Estimated by a model fitted to DFT

1. monoclinic hafnia, complex formed by the O self-interstitial and Si on the O site (O_i–Si_O): ML-predicted HSE06 (remark: shallow levels aren't counted) (2-/4-) defect level above the top of the valence band 4.3 eV
2. 4H-silicon carbide, complex formed by N on the C site and Au on the C site (NC–AuC): surrogate HSE06 (remark: shallow levels aren't counted) (0/-) defect level above the top of the valence band 2.12 eV